Approximate values from a learned model for materials that may not exist (not calculations).

amorphous (SiO2)0.63(Al2O3)0.288(La2O3)0.082 by ML-r²SCAN with HSE06's shift (remark: a learned potential made the glass; this method failed a lab check) -> predicted Tauc gap 6.61 eV
amorphous Si17B43C27H13 at 1.835 g/cm³ by ML-r²SCAN+rVV10 (remark: a learned potential made the glass) -> E_form 0.28 eV per atom